## Au3(NO2)4(NO3)16B in P-1, (110) surface
ML-r²SCAN+rVV10 results
surface energy per unit area: 0.2 J/m²

## K$_{0.5}$Na$_{0.5}$TaO$_{3}$/BaZr$_{0.75}$Sn$_{0.25}$O$_{3}$ interface, (001) orientation, at the in-plane lattice constant of LaAl$_{0.25}$Sc$_{0.75}$O$_{3}$
an ML model of a dielectric-dependent hybrid+SOC results
remark: this method failed a lab check
VBO (K$_{0.5}$Na$_{0.5}$TaO$_{3}$ relative to BaZr$_{0.75}$Sn$_{0.25}$O$_{3}$): 0.3 eV

## Fe15 Gd4 Ge8 O46 V2 in P2$_{1}$/c
ML-HSE results
high-frequency dielectric constant ε$_{∞}$: 4.4

## LaSF(001) with a XeIF$_{7}$(110) overlayer
ML-r²SCAN+rVV10 with HSE06 band edges results
VBO (XeIF$_{7}$ relative to LaSF): -2.6 eV

## Ra4Zr3O10 in I4/mmm, Ra and Zr on each other's sites, charge: 0
ML-r²SCAN results
defect formation energy E$_{form}$ of a closely spaced antisite pair: 5.3 eV

## Ag1 As1 S2 in I-42d, neutral S vacancy, S-rich
ML-r²SCAN results
formation energy: 1.2 eV

## monolayer α-In2Se3 (octahedral In down) on Nb(110)
ML-r²SCAN+rVV10 with HSE06 band edges results
remark: this method failed a lab check
electron injection barrier: 0.4 eV

## a-SiO$_{2}$ covered by Bi$_{3}$Sn
ML-r²SCAN results
remark: a learned potential made the glass
work of adhesion W$_{ad}$ for rigid separation: 0.0 J/m²

## Y2Pd5Ga in Fmm2
ML-GGA-PBEsol results
heat of formation: -0.8 eV/atom

## B2 Co1 O6 Y1 (110) in C2
ML-r²SCAN+U results
surface energy per unit area: 1.0 J/m²

## As3 Br1 Li10 in P-6m2
ML-r²SCAN results
m$_{h}$*: 0.7 m_e

## TiTc(110) contact on 4H SiC(11-20)
ML-r²SCAN+rVV10 with HSE06 band edges results
remark: this method failed a lab check
electron injection barrier: 1.5 eV

## O23 Ra2 Sr3 U3 V6 in P2$_{1}$/c, migration of the Sr vacancy, ion charge: 2, path: the easiest
ML-HSE06 on a learned potential's paths results
diffusion barrier: 3.2 eV

## crystalline Zr3HfN4 on amorphous Al2O3 with 7 O/nm² between them
ML-r²SCAN results
remark: a learned potential made the glass; this method failed a lab check
effective work function: 4.8 eV

## GaN/a-Ca$_{0.6}$Ga$_{0.4}$O$_{1.2}$ interface
ML-r²SCAN with hybrid band edges results
remark: a learned potential made the glass; this method failed a lab check
CBO (Ca$_{0.6}$Ga$_{0.4}$O$_{1.2}$ relative to GaN): 1.0 eV

## Nb1 Ru1 V1 in P4mm
ML-r²SCAN results
estimated E$_{g}$: 0.0 eV